Surrogate-model predictions

formula  method  work of separation W_sep [J m-2]
ZrTe(10-10) (P-6m2)/Rh(111) (Fm-3m) interface  ML-predicted r2SCAN+rVV10  2
Co(0001) (P6_3/mmc)/Ni(110) (Fm-3m) interface  ML-predicted r2SCAN+rVV10  3.9